Estimates for ideal, clean interfaces

compound & theory & work of separation [J/m2] \\
\hline
TaRu(111) [P4/mmm]/Li(110) [Im-3m] interface & ML-estimated r2SCAN+rVV10 & 2.8 \\
I4/mmm In(101) on Pmmn Cu3Ge(100) & ML-estimated r2SCAN+rVV10 & 1.5 \\